Machine-learning estimates

[ML-DFT (r2SCAN)] ThCr8B3C2 (Amm2, No. 38): ρ(300 K) = 80 micro-ohm cm
[ML-DFT (r2SCAN)] Heusler YMgZn2: ρ(300 K) = 11.0 micro-ohm cm
[ML-DFT (r2SCAN)] Al2Ga5Fe4 (C2/m, No. 12): ρ(300 K) = 90 micro-ohm cm
[ML-DFT (r2SCAN)] La2Ti3Ga12Ni2 (I4/mmm, No. 139): ρ(300 K) = 43.9 micro-ohm cm
[ML-DFT (r2SCAN)] Ta3Cu4Ge2 (P-62m, No. 189): ρ(300 K) = 71 micro-ohm cm
[ML-DFT (r2SCAN)] SrYMg2 (P4/mmm, No. 123): ρ(300 K) = 27.6 micro-ohm cm
[ML-DFT (r2SCAN)] Sr3Zn2Al (Pnma, No. 62): ρ(300 K) = 96 micro-ohm cm
[ML-PBEsol + SOC] Ca2ScZnSn (P-1, No. 2): ρ(300 K) = 100 micro-ohm cm